A fitted model's guesses for real and hypothetical materials.

When a β-Al₁.₂₅In₀.₅Ga₀.₂₅O₃/β-Al₁.₂₅In₀.₂₅Ga₀.₅O₃ heterostructure on β-Al₀.₂₅Ga₁.₇₅O₃(010) is calculated with an ML model of a dielectric-dependent hybrid + spin-orbit coupling (remark: this method failed a lab check), the valence band offset Ev(β-Al₁.₂₅In₀.₅Ga₀.₂₅O₃) − Ev(β-Al₁.₂₅In₀.₂₅Ga₀.₅O₃) is 0.01 eV.
When a BaTiO₃/LaScO₃ heterostructure on Ba₀.₅Pb₀.₅Hf₀.₇₅Sn₀.₂₅O₃(001) is calculated with an ML model of a dielectric-dependent hybrid + spin-orbit coupling (remark: this method failed a lab check), the valence band offset Ev(BaTiO₃) − Ev(LaScO₃) is 0.43 eV.
When an YScO₃/K₀.₅Ag₀.₅Ta₀.₂₅Sb₀.₇₅O₃ heterostructure on BiGaO₃(001) is calculated with an ML model of a dielectric-dependent hybrid + spin-orbit coupling (remark: this method failed a lab check), the valence band offset Ev(YScO₃) − Ev(K₀.₅Ag₀.₅Ta₀.₂₅Sb₀.₇₅O₃) is -0.15 eV.
When KTaO3/BiAlO3 on CaHf0.5Sn0.5O3(001) is calculated with an ML model of a dielectric-dependent hybrid + spin-orbit coupling (remark: this method failed a lab check), the valence band offset Ev(KTaO₃) − Ev(BiAlO₃) is -0.62 eV.
When CaSnO3/Y0.5Bi0.5Al0.25Sc0.75O3 on SrSn0.5Ti0.5O3(001) is calculated with an ML model of a dielectric-dependent hybrid + spin-orbit coupling (remark: this method failed a lab check), the valence band offset Ev(CaSnO₃) − Ev(Y₀.₅Bi₀.₅Al₀.₂₅Sc₀.₇₅O₃) is -1.79 eV.
We ran an ML model of a dielectric-dependent hybrid + spin-orbit coupling on a KNbO₃/AgSbO₃ heterostructure on CaSnO₃(001) (remark: this method failed a lab check) and found that its valence band offset Ev(KNbO₃) − Ev(AgSbO₃) is -0.64 eV.
We ran an ML model of a dielectric-dependent hybrid + spin-orbit coupling on K0.5Ag0.5NbO3/CaZr0.75Sn0.25O3 on LaAl0.5Y0.5O3(001) (remark: this method failed a lab check) and found that its valence band offset Ev(K₀.₅Ag₀.₅NbO₃) − Ev(CaZr₀.₇₅Sn₀.₂₅O₃) is 0.95 eV.
We ran an ML model of a dielectric-dependent hybrid + spin-orbit coupling on β-Al1.25Ga0.75O3/β-Al0.5In0.25Ga1.25O3 on β-Al0.75Ga1.25O3(−201) (remark: this method failed a lab check) and found that its valence band offset Ev(β-Al₁.₂₅Ga₀.₇₅O₃) − Ev(β-Al₀.₅In₀.₂₅Ga₁.₂₅O₃) is -0.50 eV.
When a β-Al₀.₂₅In₀.₂₅Ga₁.₅O₃/β-AlGa₀.₇₅In₀.₂₅O₃ heterostructure on β-AlGaO₃(−201) is calculated with an ML model of a dielectric-dependent hybrid + spin-orbit coupling (remark: this method failed a lab check), the valence band offset Ev(β-Al₀.₂₅In₀.₂₅Ga₁.₅O₃) − Ev(β-AlIn₀.₂₅Ga₀.₇₅O₃) is 0.19 eV.
We ran an ML model of a dielectric-dependent hybrid + spin-orbit coupling on a NaSb₀.₂₅Ta₀.₇₅O₃/BiAlO₃ heterostructure on BiAl₀.₇₅Ga₀.₂₅O₃(001) (remark: this method failed a lab check) and found that its valence band offset Ev(NaTa₀.₇₅Sb₀.₂₅O₃) − Ev(BiAlO₃) is -1.33 eV.
When KNb0.75Sb0.25O3/Y0.5Bi0.5ScO3 on Ba0.5Pb0.5SnO3(001) is calculated with an ML model of a dielectric-dependent hybrid + spin-orbit coupling (remark: this method failed a lab check), the valence band offset Ev(KNb₀.₇₅Sb₀.₂₅O₃) − Ev(Y₀.₅Bi₀.₅ScO₃) is -0.65 eV.
When a β-Ga₀.₇₅Al₁.₂₅O₃/β-Al₁.₂₅In₀.₅Ga₀.₂₅O₃ heterostructure on β-Ga₂O₃(−201) is calculated with an ML model of a dielectric-dependent hybrid + spin-orbit coupling (remark: this method failed a lab check), the valence band offset Ev(β-Al₁.₂₅Ga₀.₇₅O₃) − Ev(β-Al₁.₂₅In₀.₅Ga₀.₂₅O₃) is -0.38 eV.